Estimates for ideal, clean interfaces

estimated r2SCAN+rVV10 gives a PtSi(101)/Ba2ZnN2(110) stack (remark: this method failed a lab check: work of separation) a work of separation of 1.69 J/m².
estimated r2SCAN+rVV10 predicts that a Nb6C5(110)/Pt3Te4(0001) stack has a work of separation of 1.74 J/m².
estimated r2SCAN+rVV10 predicts that the Al(111)–ReO3(110) interface (remark: this method has passed no lab check, and failed one on pairs that react) has a work of separation of 2.06 J/m².
estimated r2SCAN+rVV10 gives Pm-3m VIr3(100) on P-3m1 Ti2O(0001) a work of separation of 6.79 J/m².
estimated r2SCAN+rVV10 predicts that Pm-3m NdCd(100) on Fm-3m LiH(100) (remark: this method failed a lab check: work of separation) has a work of separation of 0.91 J/m².
estimated r2SCAN+rVV10 predicts that a Fe4N(110)/Sc3InN(100) stack has a work of separation of 2.82 J/m².
estimated r2SCAN+rVV10 predicts that the Sr(001)–TiSi-terminated Ti5Si3(10−11) interface (remark: this method has passed no lab check, and failed one on pairs that react) has a work of separation of 1.75 J/m².
estimated r2SCAN+rVV10 predicts that a Mo(110)/CeO2(110) stack (remark: this method failed a lab check: work of separation) has a work of separation of 2.2 J/m².